# Properties predicted by machine learning for known or invented materials (not simulated directly)

Within ML-DFT-PBEsol, a CuGaIn(110) slab [F4̄3m] is found to have a work function of 4.39 eV.
Ge₃SnTe₄ [P4/mmm] was studied in ML-r²SCANh, where its formation enthalpy equals -0.08 eV atom⁻¹.